| crystal | symmetry | system | method | migration barrier [eV] |
|---|---|---|---|---|
| CuGa4O7 | C2/c | Cu migration by the vacancy mechanism, charge: 2, path: the easiest | ML-r2SCAN on a learned potential's paths | 1.8 |
| GeBi2Se4 | R-3m | Ge migration by the vacancy mechanism, charge: 2, path: the easiest | ML-HSE06 on a learned potential's paths | 1.4 |
| scandium niobate (ScNbO4) | P2/c, #13 | O diffusion via vacancies, ion charge: -2, path: the easiest | ML-r2SCAN on a learned potential's paths | 1.0 |
| TiZr3Sr4O12 | I4mm, #107 | Sr diffusion via vacancies, ion charge: 2, path: the easiest | ML-HSE06 on a learned potential's paths | 2.9 |
| Sr2SiO4 | Cmce | Sr migration by the vacancy mechanism, charge: 2, path: the easiest | ML-r2SCAN on a learned potential's paths | 1.8 |
| TiZrSr2O6 | Fm-3m, #225 | Sr diffusion via vacancies, ion charge: 2, path: the easiest | ML-r2SCAN on a learned potential's paths | 3.8 |
| H10IrC7O3F9 | P21 | O migration by the interstitial mechanism, charge: 2, path: the easiest | ML-r2SCAN+rVV10 on a learned potential's paths | 0.7 |
| Mg7PbCaSi7F48 | R3, #146 | F diffusing interstitially, ion charge: -1, path: the easiest | ML-HSE06 on a learned potential's paths | 0.6 |
| strontium stannate (SrSnO3) | P4mm, #99 | Sr diffusing interstitially, ion charge: 2, path: the easiest | ML-r2SCAN on a learned potential's paths | 0.7 |
| MgCa2TeO6 | P2_1/c, #14 | Mg diffusion via vacancies, ion charge: 2, path: the easiest | ML-r2SCAN on a learned potential's paths | 3.2 |
| Sn4Zr11FeO32 | P1, #1 | O diffusion via vacancies, ion charge: -2, path: the easiest | ML-HSE06 on a learned potential's paths | 0.9 |
| BeS | F-43m | S migration by the vacancy mechanism, charge: -2, path: the easiest | ML-HSE06 on a learned potential's paths | 2.5 |
| Ti4MgRa3O12 | I4mm, #107 | O diffusion via vacancies, ion charge: -2, path: the easiest | ML-r2SCAN on a learned potential's paths | 0.6 |
| Tl8ZrC7 | R-3m, #166 | Tl diffusion via vacancies, path: the easiest | ML-r2SCAN on a learned potential's paths | 0.5 |
| Ta4Sr3KO12 | P4/mmm, #123 | Ta diffusion via vacancies, path: the easiest | ML-r2SCAN on a learned potential's paths | 2.5 |
| Ba3RaTi4O12 | I4mm | Ba migration by the vacancy mechanism, charge: 2, path: the easiest | ML-HSE06 on a learned potential's paths | 4.4 |